Properties predicted by machine learning for possibly hypothetical materials (not simulated directly):

AlF4In (space group No. 63); ML-DFT-HSE06; electronic polarisability 8 Å³ per formula unit
AsTe2Zr5 (space group No. 140); ML-DFT-r2SCAN; rms Fermi velocity 3.4 ×10⁵ m/s
YIr/CdTe(001) contact; ML-r2SCAN with HSE06 band edges (remark: this method failed a lab check); hole barrier 1.2 eV
Hf2CuN (space group Cmcm); ML-DFT-r2SCAN; reflectance (633 nm) 56 %
PtSi3Ti (space group No. 10); ML-DFT-r2SCAN; cohesive energy with spin-orbit coupling 5.3 eV/atom
Co3IrLi9Pt2 (space group No. 6); ML-DFT-r2SCAN; least unscreened plasma energy over polarisations 1.7 eV
YGaO3 (space group Pnma); ML-DFT-r2SCAN; bulk over shear modulus 2.1
Ac3O6Ru (space group No. 148); ML-DFT-r2SCAN; electron mass (in the ab plane) 13 m_e
HfMg6O6Se4Si2 (space group No. 47); ML-DFT-r2SCAN; Young's modulus 138 GPa
CaCuMgSn2 (space group No. 119); ML-DFT-r2SCAN; predicted band gap with spin-orbit coupling 0.0 eV
a-Al0.55Si0.39Nb0.06O1.009N0.497; ML-r2SCAN+rVV10 (remark: a learned potential made the glass); mean bond length 1.80 Å
AgLaO2 (space group No. 194); ML-DFT-r2SCAN; gap slope with pressure 16 meV/GPa
Ti2Ga3/GaSb(110) contact; ML-r2SCAN with HSE06 band edges (remark: this method failed a lab check); hole barrier 0.2 eV
Al4Ni2Pd3PtY2 (space group No. 38); ML-DFT-r2SCAN; hydrostatic bulk modulus 132 GPa
GeSb2Se12Zn3 (space group No. 23), temperature: 300 K; ML-DFT-r2SCAN; isochoric heat capacity 1.5 MJ/(m³ K)
Ba3Bi6Ge4Sr3 (space group No. 12); ML-r2SCAN+rVV10; lowest plasma frequency 1.3 eV
Au3Mg2Sr (space group No. 63); ML-DFT-r2SCAN; permittivity at 633 nm (ε2) 14
GdO6ScW (space group No. 150); ML-DFT-r2SCAN; bulk over shear modulus 2.3
Hf9N9Ti3Zn (space group No. 160); ML-DFT-r2SCAN; mean sound speed 3.7 km/s
Ir3NiSi4Ti2 (space group No. 115); ML-DFT-r2SCAN; reflectance (650 nm) 53 %
Ag3Ga2 (space group No. 166); ML-DFT-r2SCAN; reflectance (450 nm) 76 %
BaCaGdInO6 (space group No. 2); ML-DFT-r2SCAN; Curie Weiss temperature 16 K
F8PdZn3 (space group No. 8); ML-r2SCAN+U shifted to the HSE06 gap; refractive index at long wavelengths 1.54
Y6Si2SbTe3 (space group C2/m); ML-r2SCAN+rVV10; least unscreened plasma energy over polarisations 2.7 eV
C3Cr2Sc2Sn (space group No. 194); ML-DFT-PBEsol; largest atomic moment 0.7 μB
CuO5Zr2 (space group No. 15); ML-DFT-r2SCAN; vibrational free energy (200 K) 54 meV/atom
CrPt2Ru (space group No. 2); ML-DFT-r2SCAN; interband ε2 (1 eV) 68
AgPdTe2 (space group Pmma); ML-DFT-r2SCAN; colour CIELAB (L*) 84
film of monoclinic CuAl(10-1) on cubic LuMg(100); ML-r2SCAN+rVV10; contact potential 1.2 eV
CoMoP2 (space group No. 194); ML-DFT-r2SCAN; interband ε2 (1.5 eV) 19
VMoRhZn (space group Pmmm); ML-DFT-r2SCAN; states at Fermi level 0.56 per eV per atom
ErHP4O12 (space group P21/c); ML-DFT-r2SCAN (remark: 4f levels left out); predicted least direct gap with spin-orbit coupling 6.7 eV